These calculated values have been blurred a little, so none is exact

Formula; Space group; Case; Theory; Remark; Result
w-aluminum nitride; -; Li atom occupying an Al lattice site neighboring a Zn atom occupying an Al lattice site; approximate HSE06; -; transition level above valence band (0/-1) 0.97 eV
hafnium oxide; Pca2_1; La atom occupying a Hf lattice site neighboring a Zr atom occupying a Hf lattice site; approximate HSE06; the host may rearrange around La_Hf–Zr_Hf(+1); transition level above valence band (+1/0) 0.32 eV
wurtzite gallium nitride; -; Cd atom occupying a Ga lattice site neighboring a Cd atom occupying a Ga lattice site; approximate HSE06; -; binding energy (positive if they attract) (between neutral defects) 0 eV
h-boron nitride; P6_3/mmc; O atom occupying a N lattice site neighboring a Si atom occupying a B lattice site; approximate HSE06; -; binding energy (positive if they attract) (O_N(+1) + Si_B(+1) → O_N–Si_B(+2)) -1 eV